According to ML-r²SCAN+rVV10 with HSE06 band edges, S incorporated on the P sublattice (SP) in BaP3 (C2/m, no. 12) (at the allowed chemical potentials that minimize its formation energy) (remark: further charges may be stable) has a defect formation energy E^f for a mid-gap Fermi level of 1.57 eV.

According to an ML model of a learned potential, amorphous Ge0.91Y0.09O1.374N0.387 has a density ρ of 3.89 g cm⁻³.

At the ML-r²SCAN+rVV10 level, BiMoAu4 (Cmcm, no. 63) shows a bulk modulus B of 124 GPa.

According to ML-DFT-r2SCAN, a neutral O vacancy in CaCdHf2O6 (R-3) (O-rich) has a ΔE_f of 5.45 eV.